Estimated by a model fitted to DFT

When a LaH$_2$ (110) (Fm$\bar{3}$m)/K$_3$P (10$\bar{1}$0) (P6$_3$/mmc) junction is calculated with ML-r2SCAN+rVV10 (remark: this method failed a lab check: work of separation), the W$_{sep}$ is 0.55 J/m^2.

When Hf (0001) bonded to C (0001) (graphite type) is calculated with ML-r2SCAN+rVV10 (remark: this method failed its lab check), the W$_{sep}$ is 1.07 J/m^2.

We ran ML-r2SCAN+rVV10 on a TiS$_2$ (0001) (P$\bar{3}$m1)/4H SiC (10$\bar{1}$0) junction and found that its W$_{sep}$ is 1.1 J/m^2.

When a WP$_2$ (021) (Cmc2$_1$)/PrPt$_2$ (100) (Fd$\bar{3}$m) junction is calculated with ML-r2SCAN+rVV10, the W$_{sep}$ is 3.16 J/m^2.